Machine-learning estimates, not calculations

[estimated r2SCAN+rVV10] Ta4AlC3(0001) deposited on Cu3Au(110): interfacial work of separation = 3.79 J m-2
[estimated r2SCAN+rVV10] sodium(100) deposited on molybdenum digermanide (001): interfacial work of separation = 1.55 J m-2
[estimated r2SCAN+rVV10] YIr2(100) deposited on platinum digermanide (110): interfacial work of separation = 3.12 J m-2
[estimated r2SCAN+rVV10] nickel(111) on a tugarinovite-structured molybdenum dioxide (−101) substrate (remark: this method has passed no lab check, and failed one on pairs that react): interfacial work of separation = 1.81 J m-2
[estimated r2SCAN+rVV10] bismuth oxyfluoride (001) deposited on germanium selenide (001): interfacial work of separation = 0.19 J m-2
[estimated r2SCAN+rVV10] Ta2GaC(0001) deposited on bismuth ferrite (11-20) (remark: this method failed a lab check: work of separation): interfacial work of separation = 3.98 J m-2